Machine-learning estimates, not calculations

{"formula": "SiC", "case": "vacancy-mediated N_C (V_C partner) [-2], 4H", "xc": "ML-estimated r2SCAN", "kinetic barrier to long-range diffusion [eV]": 3.73}
{"formula": "ZrO2", "sg": "P21/c", "case": "N(i) with charge -1, monoclinic", "xc": "ML-r2SCAN", "long-range migration barrier [eV]": 2.01}
{"formula": "Al2O3", "sg": "C2/m", "case": "Si migration by the interstitial mechanism, θ-phase, charge +2", "xc": "surrogate r2SCAN", "rate-limiting migration barrier [eV]": 0.86}
{"formula": "GeO2", "sg": "P42/mnm", "case": "Be in interstitial configuration [+2], rutile", "xc": "ML-r2SCAN", "kinetic barrier to long-range diffusion [eV]": 0.73}
{"formula": "HfSiO4", "sg": "I41/amd", "case": "Ru in interstitial configuration carrying total charge 0, zircon-type", "xc": "estimated r2SCAN", "kinetic barrier to long-range diffusion [eV]": 0.97}
{"formula": "Sc2O3", "case": "-4 state of Cd_Sc bound to a nearest-neighbour Sc vacancy, bixbyite", "xc": "ML-estimated r2SCAN", "kinetic barrier to long-range diffusion [eV]": 2.39}
{"formula": "HfO2", "case": "+1 state of In atom at an interstitial site, polar orthorhombic", "xc": "ML-estimated r2SCAN", "migration barrier [eV]": 1.76}
{"formula": "rock-salt TaC", "case": "H on C moving with a neighbouring V_C", "xc": "ML-r2SCAN", "migration enthalpy [eV]": 2.5}